Machine-learning estimates, not calculations

compound & method & remark & work of separation W_sep [J/m^2] \\
\hline
tetragonal Cu2CdSnS4(001) deposited on cubic Na2S(111) & ML-estimated r2SCAN+rVV10 & - & 0.59 \\
Ga(010) on ZrO2-ended BaZrO3(001) (cubic perovskite structure) & ML-estimated r2SCAN+rVV10 & this method failed a lab check: a work of adhesion's change between two substrates & 0.8 \\
triclinic HfZrO4(101) [baddeleyite (-101)] deposited on cubic SrO(100) & ML-estimated r2SCAN+rVV10 & - & 1 \\
Zr(0001)/GaN(10−10) & ML-estimated r2SCAN+rVV10 & this method failed its lab check & 3.1 \\